Surrogate-model predictions

wolframite-type InNbO4(110) on top of tetragonal BiOF(001) by estimated r2SCAN+rVV10 → ideal work of separation (W_sep) 0.9 J/m^2
B1 HoS(100) on top of orthorhombic Ru5Si3(100) by estimated r2SCAN+rVV10 → ideal work of separation (W_sep) 2.4 J/m^2
bcc Cs(100) on top of FeB-type TiB(210) by estimated r2SCAN+rVV10 → ideal work of separation (W_sep) 0.9 J/m^2
R3m MoS2(0001) on Cmc21 Si2N2O(100) by estimated r2SCAN+rVV10 → ideal work of separation (W_sep) 0.3 J/m^2
B1 ErAs(100) on top of orthorhombic Nb3B4(001) by estimated r2SCAN+rVV10 → ideal work of separation (W_sep) 2.5 J/m^2
hexagonal MoP(0001) on top of α-Ga(100) by estimated r2SCAN+rVV10 → ideal work of separation (W_sep) 4 J/m^2
MgCu2-type HfMo2(111) on top of rhombohedral B6P(0001) by estimated r2SCAN+rVV10 (remark: this method failed a lab check: work of separation) → ideal work of separation (W_sep) 5 J/m^2
cubic LuMg(100) on top of cubic ErAuSn(110) by estimated r2SCAN+rVV10 (remark: this method failed a lab check: work of separation) → ideal work of separation (W_sep) 2.5 J/m^2
3C-Ag(110) on top of tetragonal Ta4N5(100) by estimated r2SCAN+rVV10 → ideal work of separation (W_sep) 1.7 J/m^2
face-centered cubic Al(111) on top of face-centered cubic Ac(100) by estimated r2SCAN+rVV10 → ideal work of separation (W_sep) 1.9 J/m^2
Pnma Ir3Si4(100) on I4/mmm BaO2(001) by estimated r2SCAN+rVV10 (remark: this method failed a lab check: work of separation) → ideal work of separation (W_sep) 2.6 J/m^2
Cu3Au-type HfIr3(100) on top of cubic TaC(100) by estimated r2SCAN+rVV10 → ideal work of separation (W_sep) 4.1 J/m^2
Cmcm FeAl6(100) on F-43m GaN(110) by estimated r2SCAN+rVV10 (remark: this method failed a lab check: work of separation) → ideal work of separation (W_sep) 2.3 J/m^2
P42/mnm TaO2(100) on Pm-3m TlBr(110) by estimated r2SCAN+rVV10 (remark: this method failed a lab check: work of separation) → ideal work of separation (W_sep) 0.4 J/m^2
cubic LaZn(100) on top of orthorhombic perovskite NaMgF3(010) by estimated r2SCAN+rVV10 (remark: this method failed a lab check: work of separation) → ideal work of separation (W_sep) 1 J/m^2
β-DyH2(111) on top of rhombohedral La4Ti3O12(01-12) by estimated r2SCAN+rVV10 (remark: this method failed a lab check: work of separation) → ideal work of separation (W_sep) 1.2 J/m^2
hexagonal Mg(10-10) on top of ilmenite-type CaSnO3(01-12) by estimated r2SCAN+rVV10 (remark: this method failed a lab check: work of separation) → ideal work of separation (W_sep) 1.8 J/m^2
Hf(0001) on Y2Si2O7(111) (thortveitite structure) by estimated r2SCAN+rVV10 (remark: this method failed a lab check: a work of adhesion's change between two substrates) → separation work 1.6 J/m^2
P-3m1 Er2O2Se(0001) on F-43m GaN(111)A by estimated r2SCAN+rVV10 → ideal work of separation (W_sep) 2.2 J/m^2
Fm-3m VN(100) on F-43m YNiSb(100) by estimated r2SCAN+rVV10 (remark: this method failed a lab check: work of separation) → ideal work of separation (W_sep) 1.8 J/m^2
P213 PtAl(110) on P4132 Ta3Al2C(110) by estimated r2SCAN+rVV10 → ideal work of separation (W_sep) 4.5 J/m^2
hexagonal Mg(0001) on top of cubic PbS(111) by estimated r2SCAN+rVV10 (remark: this method failed a lab check: work of separation) → ideal work of separation (W_sep) 0.4 J/m^2
CuAu-I-type MnPt(110) on top of cubic ZrMo2(111) by estimated r2SCAN+rVV10 → ideal work of separation (W_sep) 4.4 J/m^2
cubic NbC(100) on top of cubic Ag2O(100) by estimated r2SCAN+rVV10 (remark: this method failed a lab check: work of separation) → ideal work of separation (W_sep) 2.5 J/m^2
hexagonal ZrB2(10-11) on top of CsCl-type PrMg(110) by estimated r2SCAN+rVV10 → ideal work of separation (W_sep) 2.4 J/m^2
Y(0001) in contact with LiAlO2(100) by estimated r2SCAN+rVV10 (remark: this method failed a lab check: a work of adhesion's change between two substrates) → separation work 0.7 J/m^2
Pm-3n Cr3Si(100) on Fm-3m Th(111) by estimated r2SCAN+rVV10 → ideal work of separation (W_sep) 3.6 J/m^2
Zn(0001) in contact with W2C(111) by estimated r2SCAN+rVV10 (remark: this method has passed no lab check, and failed one on pairs that react) → separation work 2.6 J/m^2
orthorhombic LaRhO3(110) on top of hexagonal MoS2(0001) by estimated r2SCAN+rVV10 → ideal work of separation (W_sep) 0.9 J/m^2
hexagonal Ti2AlC(0001) on top of orthorhombic PbBr2(001) by estimated r2SCAN+rVV10 (remark: this method failed a lab check: work of separation) → ideal work of separation (W_sep) 2.2 J/m^2
Ca(111) in contact with Si-terminated RuSi(111) by estimated r2SCAN+rVV10 (remark: this method has passed no lab check, and failed one on pairs that react) → separation work 2.8 J/m^2
P6/mmm BaAg5(10-10) on Fm-3m SrF2(111) by estimated r2SCAN+rVV10 (remark: this method failed a lab check: work of separation) → ideal work of separation (W_sep) 0.5 J/m^2